compound, symmetry, system, method, result
La6PdIn2, P-62m, -, ML-r2SCAN, DOS at EF with SOC 1.0 per eV per atom
SrMnZnCuF9, Pn-3, -, ML-r2SCAN+U, magnetic polarization J 0.23 T
WSnAgO6, #12, -, ML-r2SCAN, magnetic moment per atom 0.00 μ_B/atom
AlCa3P3, #62, evaluated at temperature T = 300 K, ML-r2SCAN, "anharmonic linewidth/frequency (heat-capacity-weighted, %) 1.4"